{"compound": "monoclinic Pd2Zn", "space_group": "P2/m", "method": "ML-hybrid DFT (HSE06)", "predicted band gap [eV]": 0.00}
{"compound": "orthorhombic La9Y3Ti5In15(001) slab", "space_group": "Cmmm", "method": "ML-RPBE", "RPBE adsorption energy of CO [eV]": -1.84}
{"compound": "orthorhombic Ca7La3NiPd3", "space_group": "Cmcm", "method": "ML-DFT (r2SCAN)", "shear elastic modulus [GPa]": 14.2}
{"compound": "Ga0.84Al0.16O1.5 glass", "method": "ML-DFT (r2SCAN)", "remark": "a learned potential made the glass", "ε(0)": 10.8}
{"compound": "YScAg", "space_group": "P4/nmm", "system": "(001) surface", "method": "ML-RPBE", "energy of nitrogen adsorption with the revised Perdew–Burke–Ernzerhof (RPBE) functional [eV]": -2.63}
{"compound": "rhombohedral Hg2AlMo3Se8", "space_group": "R-3m", "method": "ML-r2SCAN, with PBEsol+U's ε∞", "static dielectric constant κ": 17.1}
{"compound": "anti-Ruddlesden-Popper Ca4P2O(001) contacted by α-Al(100)", "method": "ML-r2SCAN+rVV10 with HSE06 band edges", "remark": "this method failed a lab check", "n-type Schottky barrier height [eV]": 0.54}
{"compound": "orthorhombic SrCd3H2O5", "space_group": "Cmc2_1", "method": "ML-DFT (r2SCAN)", "predicted band gap [eV]": 1.39}
{"compound": "hexagonal hafnium", "space_group": "P6_3/mmc", "system": "dilute Mo solute", "method": "ML-DFT (r2SCAN)", "impurity solution energy relative to its pure element [eV]": 1.16}
{"compound": "monoclinic Cu2HgCrSeS3(001) slab", "space_group": "Cm", "method": "ML-DFT (r2SCAN)", "E_surf [J/m^2]": 0.32}
{"compound": "triclinic Sr3CaAg3Ge20", "space_group": "P1", "method": "ML-DFT (r2SCAN)", "predicted band gap [eV]": 0.00}
{"compound": "tetragonal SrCaMgHgAs2Cl2", "space_group": "I-4m2", "method": "ML-DFT (r2SCAN)", "shear elastic modulus [GPa]": 18.6}